Estimated by a model fitted to DFT

crystal; symmetry; case; theory; remark; result
zinc-blende SiGe; -; Mg-Li pair (Mg_Ge–Li_i), an ordered alloy; estimated HSE06; -; binding energy (positive if they attract) (Mg_Ge(-2) + Li_i(+1) → Mg_Ge–Li_i(-1)) 0.95 eV
zinc-blende GaAs; F-43m; Ga on As's site next to Mg on Ga's site; estimated HSE06; shallow levels aren't counted; transition level above valence band (-1/-2) 1.11 eV